Approximate values from a learned model for possibly hypothetical materials (not first-principles results)

When CaCrRhSb2 [I-4m2] is calculated with ML-DFT-r2SCAN, the interconnect figure of merit ρλ is 32.4 ×10⁻¹⁶ Ω m².

We ran ML-DFT-r2SCAN on Mg2Sc5Ga2 [#123] and found that its interconnect figure of merit ρλ is 25.5 ×10⁻¹⁶ Ω m².

We ran ML-DFT-r2SCAN on MgRhPtNi [#38] and found that its interconnect figure of merit ρλ is 11.1 ×10⁻¹⁶ Ω m².

We ran ML-DFT-r2SCAN on Al8GeSn2 [#71] and found that its interconnect figure of merit ρλ is 10.1 ×10⁻¹⁶ Ω m².

We ran ML-DFT-r2SCAN on Ti6NiP2 [#189] and found that its interconnect figure of merit ρλ is 15.8 ×10⁻¹⁶ Ω m².

We ran ML-DFT-r2SCAN on Ni2FeB [#63] and found that its interconnect figure of merit ρλ is 11.8 ×10⁻¹⁶ Ω m².

We ran ML-DFT-r2SCAN on La3Mg4Zr5Ge8 [Immm] and found that its interconnect figure of merit ρλ is 38.0 ×10⁻¹⁶ Ω m².

We ran ML-DFT-r2SCAN on NiCuCo [Cmcm] and found that its interconnect figure of merit ρλ is 8.3 ×10⁻¹⁶ Ω m².

We ran ML-r²SCAN+rVV10 on Mg3Pd2Se4 [#12] and found that its interconnect figure of merit ρλ is 33.2 ×10⁻¹⁶ Ω m².

We ran ML-DFT-r2SCAN on HfRh3Cu2 [P4/mmm] and found that its interconnect figure of merit ρλ is 10.4 ×10⁻¹⁶ Ω m².

We ran ML-DFT-r2SCAN on Ba3SrSi3BN4 [#12] and found that its interconnect figure of merit ρλ is 66 ×10⁻¹⁶ Ω m².

We ran ML-r²SCAN+rVV10 on Ni2MnTe6 [#162] and found that its interconnect figure of merit ρλ is 22.4 ×10⁻¹⁶ Ω m².

We ran ML-DFT-r2SCAN on Co3V4Al [C2/m] and found that its interconnect figure of merit ρλ is 18.5 ×10⁻¹⁶ Ω m².

We ran ML-DFT-r2SCAN on Ti3VAg4 [#71] and found that its interconnect figure of merit ρλ is 18.4 ×10⁻¹⁶ Ω m².

When Mg3Zn4Rh [C2/m] is calculated with ML-DFT-r2SCAN, the interconnect figure of merit ρλ is 14.2 ×10⁻¹⁶ Ω m².

We ran ML-DFT-r2SCAN on La2Hf12In8GeP3C6 [#156] and found that its interconnect figure of merit ρλ is 27.1 ×10⁻¹⁶ Ω m².

We ran ML-DFT-r2SCAN on SrMg2Au2Ga2 [#166] and found that its interconnect figure of merit ρλ is 14.1 ×10⁻¹⁶ Ω m².

We ran ML-DFT-r2SCAN on NiRh4Ir7 [#2] and found that its interconnect figure of merit ρλ is 7.3 ×10⁻¹⁶ Ω m².

When Sr3Ag2Bi4 [#174] is calculated with ML-r²SCAN+rVV10, the interconnect figure of merit ρλ is 81 ×10⁻¹⁶ Ω m².

We ran ML-DFT-r2SCAN on La7Fe8Ni9Sn5 [#191] and found that its interconnect figure of merit ρλ is 35.2 ×10⁻¹⁶ Ω m².

We ran ML-DFT-r2SCAN on TiNi2Zn [P4/mmm] and found that its interconnect figure of merit ρλ is 9.0 ×10⁻¹⁶ Ω m².

We ran ML-DFT-r2SCAN on La2CoZnAl6 [#99] and found that its interconnect figure of merit ρλ is 22.8 ×10⁻¹⁶ Ω m².

When Yb3RhIn3Sn2 [P-62m] is calculated with ML-DFT-r2SCAN, the interconnect figure of merit ρλ is 28.1 ×10⁻¹⁶ Ω m².

When NiIrAg [#12] is calculated with ML-DFT-r2SCAN, the interconnect figure of merit ρλ is 11.3 ×10⁻¹⁶ Ω m².

We ran ML-r²SCAN+rVV10 on Bi2O [P4/nmm] and found that its interconnect figure of merit ρλ is 36.1 ×10⁻¹⁶ Ω m².

We ran ML-DFT-r2SCAN on Zr6RuGa2 [Pc] and found that its interconnect figure of merit ρλ is 22.4 ×10⁻¹⁶ Ω m².

We ran ML-DFT-r2SCAN on GaAg2IrPt8 [#99] and found that its interconnect figure of merit ρλ is 9.8 ×10⁻¹⁶ Ω m².

When Au3YSe4 [#215] is calculated with ML-r²SCAN+rVV10, the interconnect figure of merit ρλ is 24.9 ×10⁻¹⁶ Ω m².

When BaGaGe4 [#12] is calculated with ML-DFT-r2SCAN, the interconnect figure of merit ρλ is 44.1 ×10⁻¹⁶ Ω m².

When CuVGe2 [#26] is calculated with ML-DFT-r2SCAN, the interconnect figure of merit ρλ is 47.9 ×10⁻¹⁶ Ω m².

When Ti2V2Co [#139] is calculated with ML-r²SCAN+rVV10, the interconnect figure of merit ρλ is 10.5 ×10⁻¹⁶ Ω m².

We ran ML-DFT-r2SCAN on Pd3Pt7 [#12] and found that its interconnect figure of merit ρλ is 5.86 ×10⁻¹⁶ Ω m².